Source of all values: a machine-learned model estimating the named method's output, not calculations or measurements. Some random noise has been added.

Result for a single Zr interstitial attached to a vacant site bordered by three In in substitutional positions in diamond-cubic germanium, ML-predicted HSE06 level, attachment energy (one extra neutral interstitial joining a neutral cluster, positive if bound): 1.8 eV.
If ML-predicted HSE06 is used for the vacancy-dopant cluster CV in diamond cubic elemental silicon (Fd-3m) after capturing an extra Sc atom between lattice sites, the resulting neutral-interstitial binding energy is 4.4 eV.
The value we adopt for the ML-predicted r2SCAN interfacial work of separation (both surfaces relaxed, impurity retained by the one that binds it more strongly) of the Na (110)/TiO2-ended SrTiO3 (001) boundary decorated with S at 11.5 atoms per nm² (remark: not checked against measurements) is 0.5 J/m^2.
For reference, the ML-predicted HSE06 interstitial trapping energy for an extra Ti atom between lattice sites added to the CV complex in diamond cubic Si (remark: all defects neutral) is 4.5 eV.
With exchange and correlation described by ML-predicted r2SCAN, the segregation energy (energy change on moving the dopant from inside the semiconductor to its most stable interface site) for a single O interstitial in the interfacial region of PtSi/Ge (111) (remark: an idealized interface) is about -0.43 eV.
Evaluating the interface segregation energy (referenced to the dopant inside the semiconductor, negative if the best interface site attracts it) for one Ru atom in an interstitial position sitting between the Au2Ga (relaxed from COD 1510410) film and the Si (110) surface (remark: an idealized interface) with ML-predicted r2SCAN gives -0.9 eV.
In ML-predicted HSE06, the E_bind for neutral pair from neutral constituents (isolated defects minus complex) associated with the Se–W complex (Se_N–W_Ga) in wurtzite GaN (P63mc) is 0.6 eV.
For the interfacial dopant segregation energy for Mg at a site normally held by Ge at an interface site in the Lu3Si5 (AlB2 type with ordered vacancies)/Ge (111) stack (remark: an idealized interface), the ML-predicted r2SCAN value is -2.2 eV.
